compound & space group & method & interband ε2 (1 eV) \\
\hline
orthorhombic Zr$_{6}$Fe$_{5}$Pt & Ibam & ML-r²SCAN & 32.1 \\
tetragonal Sc$_{3}$NiZn$_{2}$ & P4/mmm & ML-r²SCAN & 12.5 \\
tetragonal OsPdAg & P4/nmm & ML-r²SCAN & 61 \\
tetragonal Cu$_{2}$AsSe$_{4}$ & I-42m & ML-r²SCAN & 5.9 \\
cubic RhGaSb & F-43m & ML-r²SCAN & 17.0 \\
rhombohedral GeCo$_{2}$Se$_{4}$ & R3m & ML-r²SCAN & 21.0 \\
orthorhombic CuHfSnS$_{4}$ & Imma & ML-r²SCAN & 1.32 \\
monoclinic SrRu$_{11}$Zn & C2/m & ML-r²SCAN & 63 \\